Approximate values from a learned model for possibly hypothetical materials (not calculations):

When tetragonal La1 Li1 O5 Rb1 Ta1 (P4/nmm) (calculated at 300 K) is calculated with ML-r²SCAN, the lattice thermal conductivity κ$_{pure}$ of isotopically pure material is 3.18 W/mK. We ran ML-r²SCAN on tetragonal Al1 Cs1 Hg2 O4 (I$\bar{4}$) and found that its shear elastic modulus is 19.0 GPa.